# Learned estimates of DFT results (not first-principles results)

We ran ML-r²SCAN on S in Au at 800 K and found that its grain boundary segregation free energy is -0.65 eV.
We ran ML-r²SCAN on arsenic in rhodium at 450 K and found that its grain boundary segregation free energy is -0.90 eV.
We ran ML-r²SCAN on La in Al at 500 K and found that its grain boundary segregation free energy is -1.82 eV.
We ran ML-r²SCAN on Rh in Cu at 700 K and found that its grain boundary segregation free energy is -0.13 eV.
When magnesium in copper at 700 K is calculated with ML-r²SCAN, the grain boundary segregation free energy is -0.45 eV.
When Zn in Ir at 600 K is calculated with ML-r²SCAN, the grain boundary segregation free energy is -0.31 eV.
When gold in titanium at 450 K is calculated with ML-r²SCAN, the grain boundary segregation free energy is -0.35 eV.
We ran ML-r²SCAN on molybdenum in nickel at 550 K and found that its grain boundary segregation free energy is -0.28 eV.
We ran ML-r²SCAN on iodine in ruthenium at 550 K and found that its grain boundary segregation free energy is -1.45 eV.
When Sb in Ir at 600 K is calculated with ML-r²SCAN, the grain boundary segregation free energy is -1.05 eV.
We ran ML-r²SCAN on nitrogen in palladium at 650 K and found that its grain boundary segregation free energy is -0.35 eV.
We ran ML-r²SCAN on Cl in Al at 900 K and found that its grain boundary segregation free energy is -1.38 eV.
We ran ML-r²SCAN on nitrogen in copper at 700 K and found that its grain boundary segregation free energy is -0.59 eV.
When vanadium in titanium at 650 K is calculated with ML-r²SCAN, the grain boundary segregation free energy is -0.24 eV.
When rhodium in platinum at 400 K is calculated with ML-r²SCAN, the grain boundary segregation free energy is 0.06 eV.
When lithium in aluminum at 550 K is calculated with ML-r²SCAN, the grain boundary segregation free energy is -0.22 eV.
We ran ML-r²SCAN on Cl in Ti at 850 K and found that its grain boundary segregation free energy is -0.36 eV.
We ran ML-r²SCAN on chlorine in silver at 700 K and found that its grain boundary segregation free energy is -0.48 eV.
We ran ML-r²SCAN on iodine in copper at 450 K and found that its grain boundary segregation free energy is -1.31 eV.
We ran ML-r²SCAN on nitrogen in cobalt at 800 K and found that its grain boundary segregation free energy is -0.59 eV.
We ran ML-r²SCAN on C in Rh at 600 K and found that its grain boundary segregation free energy is -0.75 eV.
We ran ML-r²SCAN on bromine in gold at 750 K and found that its grain boundary segregation free energy is -0.54 eV.
When cobalt in rhodium at 550 K is calculated with ML-r²SCAN, the grain boundary segregation free energy is -0.18 eV.
We ran ML-r²SCAN on lithium in aluminum at 900 K and found that its grain boundary segregation free energy is -0.20 eV.
When oxygen in titanium at 800 K is calculated with ML-r²SCAN, the grain boundary segregation free energy is -0.07 eV.
When hafnium in copper at 500 K is calculated with ML-r²SCAN, the grain boundary segregation free energy is -0.86 eV.
We ran ML-r²SCAN on lanthanum in tungsten at 550 K and found that its grain boundary segregation free energy is -2.70 eV.
When sulfur in ruthenium at 550 K is calculated with ML-r²SCAN, the grain boundary segregation free energy is -1.68 eV.
When scandium in platinum at 750 K is calculated with ML-r²SCAN, the grain boundary segregation free energy is -0.12 eV.
We ran ML-r²SCAN on iridium in aluminum at 800 K and found that its grain boundary segregation free energy is -0.62 eV.
We ran ML-r²SCAN on cadmium in molybdenum at 900 K and found that its grain boundary segregation free energy is -0.97 eV.
When Ti in Mo at 400 K is calculated with ML-r²SCAN, the grain boundary segregation free energy is -0.15 eV.